Estimates from a network trained on simulations:

ML-r2SCANh gives CoRbS5 (P2_1/c) (remark: without LO-TO splitting) a top zone-centre optical mode of 520 1/cm.
ML-r²SCAN gives Cu3Ga2Pd11 (P4/mmm) (remark: without LO-TO splitting) a top zone-centre optical mode of 237 1/cm.